ML-DFT-r2SCAN predicts that MgNi2PdC (P4/mmm) has a reflectance (633 nm) of 53.6 %.
ML-DFT-r2SCAN gives Ru2Pd3Au (P4/mmm) a reflectance (633 nm) of 75.2 %.
ML-DFT-r2SCAN gives FeCoNi28Ir2 (C2221) a reflectance (633 nm) of 69.5 %.
ML-r2SCAN+rVV10 predicts that Ba2Cu2As (C2/m) has a reflectance (633 nm) of 39.4 %.